Estimates, from a fitted model

Columns: ML-estimated mean atomic volume [Å^3]; ML-estimated compression modulus [GPa]; ML-estimated maximum zone-centre phonon frequency [cm⁻¹]
ZnP4H24C6N2Te16 = 18.7 13 2400
Cs4CrBr6 = 39 13 190
Na3CoS3 = 22 28 410
Ru3Ba2Te9 = 29 46 220
Sr2La2SiSe7 = 28 46 380
CaZrV2O8 = 13.2 100 940
SrCaO2 = 15.4 100 380
La2SiH8N3Cl9 = 17.5 23 2200
Gd3ScCo9Ni5 = 14.3 140 330
orthorhombic RbBaGaSe3 [Pnma, orthorhombic] = 32 23 270
RuGe2 = 15.3 170 310
Cu2P8S3Cl2 = 21 31 550
Ce2Hg3Ru2 = 22 90 210
MnSb4S5I2Br2 = 27 22 330
KErCl0.6F3.4 = 17.3 53 510
Nb7Co3B8 = 10.9 270 710
KLiLuSbO5 = 13.0 90 770
KAlGe2O6 = 13.0 80 970
tetragonal TmZn2Sn2 [I4/mmm, tetragonal] = 22 65 200
Ba4TiO6 = 17.8 77 660
Rb2Ge3OF12 = 15.1 27 790
RbVB2O6 = 13.2 40 1400
TaTiI2Br3S2 = 30 16 450
C4CsGa4NaNi = 18.2 56 1100